Estimated by a model fitted to DFT

Cu2O (Pn-3m), nearest-neighbour configuration of a single S atom replacing O and the N-on-O substitution by surrogate HSE06 (remark: shallow levels aren't counted) → transition level above valence band (0/-1) 0.83 eV